{"formula": "BeH6C6BrNCl2", "sg": "No. 2", "xc": "ML-r2SCAN+rVV10 shifted to the HSE06 gap", "birefringence at 589 nm": 0.34}
{"formula": "Sr2Mg3Al2Zn4", "sg": "No. 99", "xc": "ML-r2SCAN meta-GGA", "interband ε2 (0.5 eV)": 64}
{"formula": "Zr5In3", "sg": "No. 193", "xc": "ML-r2SCAN meta-GGA", "mean interband ε2 from 800 to 2500 nm": 31.0}
{"formula": "Hg2MgTe2Se (110) surface", "sg": "No. 36", "xc": "ML-r2SCAN+rVV10", "tensile surface stress averaged over directions [N/m]": 0.24}
{"formula": "SnCo2Sb2O8", "sg": "Cmce", "xc": "ML-r2SCAN+U", "Young's modulus [GPa]": 132}
{"formula": "Na3HfF7", "sg": "No. 8", "xc": "ML-HSE06 hybrid DFT", "reflectance below the gap": 0.0277}
{"formula": "W3Al2C", "sg": "No. 213", "xc": "ML-r2SCAN meta-GGA", "mean interband ε2 from 800 to 2500 nm": 53.7}
{"formula": "Ba2InSbO6", "sg": "P21/c", "xc": "ML-r2SCAN meta-GGA", "bulk over shear modulus": 1.97}
{"formula": "Zr7Pt40W32O", "sg": "No. 123", "xc": "ML-r2SCAN meta-GGA", "resistivity times mean free path [×10⁻¹⁶ Ω m²]": 17.3}
{"formula": "Pr2MnNi2B6", "sg": "No. 2", "xc": "ML-r2SCAN meta-GGA", "hydrostatic bulk modulus [GPa]": 147}
{"formula": "Nb5LiIr4", "sg": "No. 123", "xc": "ML-r2SCAN meta-GGA", "resistivity times mean free path [×10⁻¹⁶ Ω m²]": 7.6}
{"formula": "Sr3TaCo4Te3O22", "sg": "No. 5", "xc": "ML-r2SCAN+U shifted to the HSE06 gap", "efficiency of an ideal solar cell 0.5 μm thick by direct absorption [%]": 9.9}
{"formula": "Pd2AlGa3", "sg": "No. 26", "xc": "ML-r2SCAN meta-GGA", "interband ε2 (1.5 eV)": 28.7}
{"formula": "BaTaAl4", "sg": "No. 51", "xc": "ML-r2SCAN meta-GGA", "interband ε2 (5 eV)": 7.87}
{"formula": "CaCr4(PO4)4", "sg": "P1", "xc": "ML-r2SCAN+U", "largest atomic moment [μB]": 3.23}
{"formula": "Pr3Pd2Zn9", "sg": "Immm", "xc": "ML-r2SCAN meta-GGA", "resistivity times mean free path along worst axis [×10⁻¹⁶ Ω m²]": 26.6}